These calculated values have been blurred a little, so none is exact.

With approximate r²SCAN, the migration energy along [0 0 1] for Siᵢ migration in rutile GeO₂ (P4₂/mnm, tetragonal, charge state +2) (remark: At the lowest form or the saddle a carrier is only weakly bound, and spreads over much of the supercell) is 1.7 eV.
If approximate r²SCAN is used for Znᵢ migration in zinc-blende AlAs (F-43m, cubic, charge state +2), the resulting migration barrier for 3D percolation is about 0.6 eV.
With exchange and correlation described by approximate r²SCAN, the migration energy along [0 0 1] for Pd migration by the interstitial mechanism in SnO2 (P42/mnm, rutile, charge +2) is about 0.88 eV.
Based on approximate r²SCAN, the migration barrier for 3D percolation for P migration by the interstitial mechanism in SiGe (F-43m, ordered zinc-blende, charge +1) is estimated at about 0.2 eV.
The migration barrier for 3D percolation for Asᵢ migration in diamond-cubic Ge (Fd-3m, cubic, charge state +1), according to approximate HSE, is about 0.46 eV.
Note that the approximate r²SCAN migration barrier for 3D percolation for Pdᵢ migration in zinc-blende GaSb (F-43m, cubic, charge state 0) is about 0.5 eV.
For reference, the approximate r²SCAN migration energy along [0 1 0] for Snᵢ migration in orthorhombic YF₃ (Pnma, orthorhombic, charge state 0) is 0.57 eV.
Here the migration energy along [0 0 1] for interstitial vanadium diffusion in α-quartz SiO₂ (P3₂21, trigonal, charge state +2, unpaired electrons: 3) is given by approximate HSE as about 0.0 eV.
The migration barrier for 3D percolation that approximate r²SCAN assigns to B migration by the vacancy mechanism in Si (Fd-3m, diamond-cubic, on Si's site, paired with a vacancy of Si, charge -1, unpaired electrons: 2) is about 2.13 eV.
The migration barrier for 3D percolation obtained with approximate r²SCAN for diffusion of Ni-site vanadium via Ni vacancies in fluorite-type NiSi₂ (Fm-3m, cubic) (remark: The search reached its limit of time before it had tried every likely hop, so a lower path is likelier than usual; The final single points moved r2SCAN's barrier by +0.37 eV, so it depends on the k-points, or on which electronic state a run finds; In r2SCAN the search met a form with two or more host atoms on other elements' sites, 2.4 eV under the path's top) is about 3.57 eV.
In this work, the migration barrier for 3D percolation for diffusion of Y-site In via Y vacancies in bixbyite Y₂O₃ (Ia-3, cubic, charge state -3) at the approximate HSE level is about 3.05 eV.
The approximate r²SCAN value of the migration energy barrier Em parallel to the (0 0 1) plane for Znᵢ migration in wurtzite BeO (P6₃mc, hexagonal, charge state +2) is 1.01 eV.
For reference, the approximate HSE migration energy barrier Em parallel to the (0 0 1) plane for Asᵢ migration in hexagonal La₂O₃ (P-3m1, trigonal, charge state +3) (remark: The lowest form's or the saddle's largest moves, in the smaller cell and then in HSE06, add up to over 0.8 Å, so HSE06's value is less sure) is 1.99 eV.
At the approximate HSE level, the migration barrier for 3D percolation for Asᵢ migration in diamond-cubic Ge (Fd-3m, cubic, charge state 0, unpaired electrons: 1) is about 0.03 eV.
The value we adopt for the approximate r²SCAN migration barrier for 3D percolation of Brᵢ migration in zinc-blende ZnTe (F-43m, cubic, charge state -1) is 1.20 eV.
For the migration energy along [0 0 1] for Na migration by the interstitial mechanism in Si2N2O (Cmc21, orthorhombic, charge +1), the approximate HSE value is 0.9 eV.
